These calculated values have been blurred a little, so none is exact.

In the case of Nb(110) deposited on WSi2(110) (molybdenum disilicide structure) (remark: this method failed its lab check), the interfacial cleavage energy from approximate r²SCAN+rVV10 is about 5.16 J m-2.
For reference, the approximate r²SCAN+rVV10 with HSE06 band edges VBO (Sb2Te3 relative to GaSe) for a GaSe/Sb2Te3 van der Waals heterostructure (remark: this method failed a lab check: barrier for holes) is 1.16 eV.
As for a WTe2/WSTe van der Waals heterostructure (remark: this method failed a lab check: barrier for holes), the VBO (WSTe relative to WTe2) with approximate r²SCAN+rVV10 with HSE06 band edges comes out at about 0.2 eV.
The approximate DFT (r2SCAN) number for the energy of segregation to the interface from within In0.25Ga0.75As of Be in place of Ga or In at the interface of In0.25Ga0.75As on GaAs(001) (0.78×10¹⁴ per cm²) is -0.04 eV.
Approximate hybrid DFT (HSE06) | gallium on the tin site in rutile SnO2 | (0/-1) level relative to the valence band maximum | 0.84 eV
The predicted migration energy barrier E_m parallel to the (0 0 1) plane for Na_i diffusion in bulk 2H-MoS2 (P6_3/mmc, no. 194, +1 charge state) (remark: r2SCAN's barrier changed by -0.16 eV from the smaller supercell to the larger, so it may not be converged in the cell's size), using approximate DFT (r2SCAN), is 1.07 eV.
With exchange and correlation described by approximate HSE06 with spin–orbit coupling, the bulk-to-site segregation energy for the indium dopant replacing silicon at film site 1, next to 6 Ti and 2 Si atoms, in sample 11 of an amorphous Ti0.50Si0.50 contact to silicon is about -0.9 eV.
For reference, the approximate DFT (r2SCAN) energy of segregation to the interface from within AlN for the P-on-N substitutional defect at the interface of AlN on (0001)-oriented GaN (sheet concentration of 2.85×10¹⁴ atoms/cm²) is -1.54 eV.
With exchange and correlation described by approximate DFT (r2SCAN), the energy of segregation to the interface from within GaAs for the O-on-As substitutional defect at the interface of Al0.25Ga0.75As on (001)-oriented GaAs (sheet concentration of 0.78×10¹⁴ atoms/cm²) is about -0.52 eV.
The (+2/+1) level relative to the valence band maximum that approximate PBE0 assigns to C on Si's site next to Mg on Si's site in alpha-quartz SiO2 (P3221) (remark: C_Si–Mg_Si(+2) can rearrange into a lower defect; the host may rearrange around C_Si–Mg_Si(+2); the host may rearrange around C_Si–Mg_Si(+1); C_Si–Mg_Si can rearrange into a lower defect) is about 0.87 eV.
As for a WSTe/WS2 van der Waals heterostructure (remark: this method failed a lab check: barrier for holes), the VBO (WS2 relative to WSTe) with approximate r²SCAN+rVV10 with HSE06 band edges comes out at -1.14 eV.
Our approximate r²SCAN+rVV10 with HSE06 band edges estimate of the VBO (PbI2 relative to ZnPS3) for ZnPS3 on PbI2 (remark: this method failed a lab check: barrier for holes) is about 0.4 eV.
Approximate r²SCAN+rVV10 work of separation (WoS) for Fm-3m ErSb(100) on C2/m CoGe(001): 1.8 J m-2.
